About these data: all values are estimated by a machine-learned model of the named method and are neither calculated nor measured. Some random noise has been added.

Note that the surrogate DFT (r2SCAN) solute segregation energy (energy with the dopant at its preferred interface site less that with it in the semiconductor) for a substitutional gallium atom at the interface between Zr3Cu4Si2 and Si (110) (remark: an idealized interface) is about -0.98 eV.
With exchange and correlation described by surrogate r2SCAN+rVV10, the relaxed separation energy per unit area for the In (101)-on-ZrSi2 (001) interface carrying hydrogen at a dose of 1.3e15 cm^-2 (remark: this method has passed no lab check, and failed one on pairs that react) is about 0.6 J m⁻².
Turning to a S–Sc defect pair (S<sub>i</sub>–Sc<sub>Al</sub>) in theta-alumina, the surrogate hybrid DFT (HSE06) binding energy (positive if they attract) (between neutral defects) amounts to 1.4 eV.
At the surrogate hybrid DFT (HSE06) level, the binding energy (positive if they attract) (between neutral defects) for Pt at an interstitial site adjacent to Zn at the Ge position in zinc blende SiGe (F-43m, ordered mixed crystal) is about 1.82 eV.
Method: surrogate hybrid DFT (HSE06); property: association energy for neutral pair from neutral constituents (isolated defects minus complex); structure: As on O's site next to interstitial F in β-Ga2O3 (C2/m); value: 1.5 eV.
For P on O's site next to interstitial Cr in rutile SnO2 (P42/mnm), surrogate hybrid DFT (HSE06) gives the binding energy (positive if they attract) (between neutral defects) as 2.81 eV.
The surrogate DFT (r2SCAN) value of the impurity-modified work of separation for the Mo (110)/tetragonal zirconia-type ZrO2 (001) interface after the addition of 3.3 atoms/nm² of fluorine (remark: not checked against measurements) is 1.6 J m⁻².
The interface segregation energy (referenced to the dopant inside the semiconductor, negative if the best interface site attracts it) obtained with surrogate DFT (r2SCAN) for an interstitial nitrogen atom at the junction of La and Ge (110) (remark: an idealized interface) is -3.2 eV.
